Estimates, from a fitted model

ML-estimated melting point [K]:
Au5S8: 770
Sn9Ru8Lu26: 1600
Pb2Fe: 780
AlPtTa: 2000
H5W6Br2N9: 1300
Sn2Eu: 1200
Rh3Sb7: 1400
LiHfSN: 2000
Sb4PbO11: 1500
Bi2AgLi3I10: 690
ZrAl13: 1100
K3Tb0.9Fe0.1Cl6: 920
CaCd2: 970
Yb6Cl4Al43: 1200
DyTm: 1600
monoclinic Nd7Se6Cl9 (space group #13): 1400
F2: 78
Li4SiNiO5: 1500
LaAg2: 1200
Co3Al7Tb: 1600
VBiBa2O6: 1500
PtB2: 1700
BaK2MgP2O8: 1500
SrGa2GeSe6: 1100